ML estimates for real and hypothetical materials (not calculations).

non-crystalline tin indium germanium oxide (Sn0.6In0.34Ge0.06O1.83) by ML-r2SCAN+rVV10 (remark: a learned potential made the glass) → E_form -1.76 eV per atom
Ba3Sr3Ca [C2/m, #12] by ML-r2SCAN meta-GGA → unscreened plasma frequency 1.32 eV
CsK3Na2As2 [P3m1], neutral Na vacancy, Na-rich by ML-r2SCAN+rVV10 → formation energy 1.05 eV
In31GeTe16S32 [P1, #1] by ML-r2SCAN+rVV10 → estimated band gap Eg 0.55 eV